Values estimated by a neural network for materials that may not exist (not simulated directly)

formula, symmetry, case, functional, *CO adsorption energy ΔE from RPBE [eV]
Zn3Al, P-6m2, (10-10) surface, ML-RPBE, -0.13